Rh as a dilute alloying solute in W (Im-3m) was studied in ML-r²SCAN, where its impurity solution energy relative to its pure element equals 0.97 eV. Diffusion of interstitial Ir in Y4In6CuIr5 (Pccm) (path: the easiest) was studied in ML-r²SCAN on a learned potential's paths, where its migration barrier equals 0.94 eV.